Output of a DFT surrogate for materials that may not exist (not first-principles results).

Q: What does ML-r²SCAN give for BaTiGe2O7 (space group C2)?
A: The maximum phonon wavenumber is 898 1/cm.

Q: What does ML-r²SCAN give for CuAu5 (space group P6/mmm, hexagonal)?
A: The maximum phonon wavenumber is 170 1/cm.

Q: What does ML-r²SCAN+rVV10 give for Ni3Si2O5(OH)4 (space group P213, cubic)?
A: The maximum phonon wavenumber is 3677 1/cm.

Q: What does ML-r²SCAN give for InGa2AlO6 (space group P-31m)?
A: The maximum phonon wavenumber is 782 1/cm.

Task: estimate the ML-r²SCAN result for CoC2O4H2 (space group Pnma).
Answer: maximum phonon wavenumber 3505 1/cm

Task: estimate the ML-r²SCAN+rVV10 result for Rb2Sc2SnS6 (space group C2/m).
Answer: maximum phonon wavenumber 360 1/cm

Task: estimate the ML-r²SCAN result for AlCdCuSnS4 (space group P-1, triclinic).
Answer: maximum phonon wavenumber 479 1/cm

Q: What does ML-r²SCAN give for BaSr3Te2O10 (space group C2, monoclinic)?
A: The maximum phonon wavenumber is 774 1/cm.